Mo₂N/SiGe (001) interface by ML-r²SCAN -> specific interfacial energy 1.07 J/m^2
CaLi₆Sr₂ in P3̄1m by ML-r²SCAN -> estimated band gap 0.00 eV
SrZnGe in P6̄m2 by ML-r²SCAN -> B_0 51.1 GPa
CsAgO (110) (I4/m)/WSe₂ (0001) (P6₃/mmc) stack by ML-r2SCAN+rVV10 with HSE06 band edges -> valence band discontinuity ΔE_v (positive if higher in the film) 0.35 eV